Estimates from a network trained on simulations.

- junction between Ga₀.₅₆₂₅In₀.₄₃₇₅Sb and In₀.₄₃₇₅Al₀.₅₆₂₅As₀.₁₈₇₅Sb₀.₈₁₂₅, (110) orientation, at the in-plane lattice constant of In₀.₈₇₅Al₀.₁₂₅As: ML-HSE06 + spin-orbit coupling (remark: this method failed a lab check) CBO (In₀.₄₃₇₅Al₀.₅₆₂₅As₀.₁₈₇₅Sb₀.₈₁₂₅ relative to In₀.₄₃₇₅Ga₀.₅₆₂₅Sb) 0.28 eV
- GeO₁₆Ti₇ (Immm), Ge antisite on the Ti site, in the growth regime where the defect forms most readily: ML-r²SCAN with HSE06 band edges (remark: further charges may be stable) defect formation enthalpy with the Fermi energy at midgap 0.10 eV
- Co₂Ge₄Tm₃ (C2/m), neutral Ge-site vacancy, germanium-rich environment: ML-r2SCAN meta-GGA defect formation enthalpy ΔH_f 2.11 eV
- MgSr₄Te₅ (R-3m), (10-110) face, from the bulk band edges: ML-r²SCAN+rVV10 valence band maximum below the vacuum level 4.66 eV
- Ca₂Ga₉Hf₃Zn₃Zr (I222), neutral Zn-site vacancy, zinc-rich environment: ML-r2SCAN meta-GGA defect formation enthalpy ΔH_f 1.03 eV
- Na (110) deposited on ZrSiO₄ (100) (zircon structure): ML-r²SCAN+rVV10 (remark: this method failed a lab check) work of separation 0.70 J m-2
- Cd2ZnTe2Se (Cmc21), Li on Cd's site: ML-HSE06 hybrid DFT (remark: further charges may be stable) (0/+1) charge transition level above the VBM 0.01 eV
- AlScSe₅Zn₂ (R3m): ML-r2SCAN meta-GGA ε_elec from r2SCAN 6.75